Compound; Symmetry; Method; Electron effective mass m* [m₀]
Cl1 I2 Np1; C2/m; ML-r²SCAN+rVV10; 9
K2 Pb1 S6 Sn2; C2/m; ML-r²SCAN+rVV10; 0.7
Cu1 F6 Sr1 V1; P321; ML-r²SCAN+U; 7
Ag1 Li3 O6 Te1 Zn1; C2; ML-r2SCAN; 0.4
K1 Mo4 Nb1 O18 Sr3; P3; ML-r2SCAN; 12
Cs2HfH6; Ama2; ML-r2SCAN; 1.1
B22 H2 Li2 O43 Sr8; P-1; ML-r2SCAN; 0.7
C20H13BrO5; P-1; ML-r²SCAN+rVV10; 9
H6 K1 Na1 O8 Si2; Pmm2; ML-r²SCAN+rVV10, without spin-orbit coupling, over all directions; 0.5
Cl13 F10 In15; C2/m; ML-r²SCAN+rVV10; 1.0
F8 Mg1 O2; P4/mcc; ML-r2SCAN; 3
Na2H13C13N4O6; Amm2; ML-r²SCAN+rVV10; 5
Cs3 H6 Na2 Rb1; C2/m; ML-r²SCAN+rVV10; 0.5
Cs4 F14 Ga3 Tl1; P1; ML-r2SCAN; 1.8
Bi1 O6 Pd1 Sb1; P-31c; ML-r2SCAN; 1.1
Co1 In2 S3 Se1; I-4; ML-r²SCAN+rVV10; 0.8
C14H10MnN6O6; C2/c; ML-r²SCAN+rVV10; 7
C4H6N8O4; Fdd2; ML-r²SCAN+rVV10; 11
Mg3Nb6O11; P-3m1; ML-r2SCAN; 1.5
C12H11Br2NO2; P-1; ML-r²SCAN+rVV10; 6
ZnMoN2; P63/mmc; ML-r²SCAN, without spin-orbit coupling, over all directions; 0.5
C28H18I6; P-1; ML-r²SCAN+rVV10; 3
As2 La2 O7 Rb2; P-3m1; ML-r2SCAN; 1.7
Cs3RbK2F6; C2/m; ML-r2SCAN; 0.5